# Neural-network predictions (not first-principles results)

We ran ML-PBEsol on the cubic Sc₃BiB (110) surface in Pm3̄m, no. 221 and found that its work function is 2.67 eV.